{"compound": "LaNbO4(110) grown on CaCrO4(110)", "method": "ML-r²SCAN+rVV10 with HSE06 band edges", "valence band offset of LaNbO4 with respect to CaCrO4 [eV]": 1.4}
{"compound": "a-Ga0.69B0.19Al0.12O1.05N0.3", "method": "ML-r²SCAN", "remark": "a learned potential made the glass", "εs": 10}
{"compound": "Cr2Ni8P", "space_group": "P6_3/mmc, #194", "method": "ML-r²SCAN", "estimated band gap Eg [eV]": 0.0}
{"compound": "Ta(110) on SnO2(100) (rutile structure)", "method": "ML-r²SCAN+rVV10", "remark": "this method failed a lab check", "work of separation [J/m²]": 4.5}
{"compound": "Cs2Au3", "space_group": "Immm", "system": "(010) surface", "method": "ML-RPBE", "energy of oxygen adsorption with the revised Perdew–Burke–Ernzerhof (RPBE) functional [eV]": 1.2}
{"compound": "AgMg2AlS4", "space_group": "Cmmm, #65", "system": "vacant sulfur site (VS), growth conditions giving the lowest defect formation energy", "method": "ML-r²SCAN+rVV10 with HSE06 band edges", "remark": "further charges may be stable", "formation energy with the Fermi level at midgap [eV]": 2.3}
{"compound": "GeV4Se8", "space_group": "F-43m, #216", "method": "ML-r²SCAN", "orientation-averaged linear expansion coefficient α(300 K) [×10⁻⁶ K⁻¹]": 12}
{"compound": "BiSbTe3", "space_group": "P2/m, #10", "system": "chlorine interstitial defect (Cl_i)", "method": "an ML model of the study of a defect (r²SCAN+rVV10, against HSE06's band edges)", "remark": "further charges may be stable", "defect formation energy (DFE) with EF at the center of the band gap, under defect-favoring growth conditions [eV]": 1.6}